{"compound": "NaPr(SO4)2", "space_group": "No. 2", "system": "for T = 300 K", "method": "ML-r²SCAN", "90% thermal conductivity accumulation frequency [cm^-1]": 191}
{"compound": "LaAtO2", "space_group": "No. 194", "system": "for T = 300 K", "method": "ML-r²SCAN", "90% thermal conductivity accumulation frequency [cm^-1]": 166}
{"compound": "PdSnSeS2", "space_group": "No. 12", "system": "for T = 300 K", "method": "ML-r2SCAN+rVV10", "90% thermal conductivity accumulation frequency [cm^-1]": 113}
{"compound": "Ni3MnAl8O16", "space_group": "P-4m2", "system": "at 300 K", "method": "ML-r2SCAN+U", "90% thermal conductivity accumulation frequency [cm^-1]": 305}
{"compound": "BaNpZnGeO6", "space_group": "Ibca", "system": "at 300 K", "method": "ML-r2SCAN+U", "90% thermal conductivity accumulation frequency [cm^-1]": 212}
{"compound": "ISi2", "space_group": "No. 181", "system": "for T = 300 K", "method": "ML-r²SCAN", "90% thermal conductivity accumulation frequency [cm^-1]": 201}
{"compound": "Ba2Y3ScAu4O10", "space_group": "No. 123", "system": "for T = 300 K", "method": "ML-r²SCAN", "90% thermal conductivity accumulation frequency [cm^-1]": 320}
{"compound": "Al2Se2S", "space_group": "No. 12", "system": "for T = 300 K", "method": "ML-r2SCAN+rVV10", "90% thermal conductivity accumulation frequency [cm^-1]": 142}
{"compound": "CaThBr6", "space_group": "No. 51", "system": "for T = 300 K", "method": "ML-r2SCAN+rVV10", "90% thermal conductivity accumulation frequency [cm^-1]": 103}
{"compound": "Mg3ZnTe4", "space_group": "No. 215", "system": "for T = 300 K", "method": "ML-r²SCAN", "90% thermal conductivity accumulation frequency [cm^-1]": 69.7}
{"compound": "Pr3Al3InO10", "space_group": "No. 130", "system": "for T = 300 K", "method": "ML-r²SCAN", "90% thermal conductivity accumulation frequency [cm^-1]": 279}
{"compound": "LaSbO3", "space_group": "No. 160", "system": "for T = 300 K", "method": "ML-r2SCAN+U", "90% thermal conductivity accumulation frequency [cm^-1]": 108}
{"compound": "Na2SrB6O11", "space_group": "C2/c", "system": "at 300 K", "method": "ML-r²SCAN", "90% thermal conductivity accumulation frequency [cm^-1]": 415}
{"compound": "Sr6ZrSe8", "space_group": "No. 225", "system": "for T = 300 K", "method": "ML-r2SCAN+rVV10", "90% thermal conductivity accumulation frequency [cm^-1]": 108}
{"compound": "NaP4N7", "space_group": "No. 62", "system": "for T = 300 K", "method": "ML-r²SCAN", "90% thermal conductivity accumulation frequency [cm^-1]": 308}
{"compound": "Ra2CaMn2MoO9", "space_group": "P-1", "system": "at 300 K", "method": "ML-r2SCAN+U", "90% thermal conductivity accumulation frequency [cm^-1]": 274}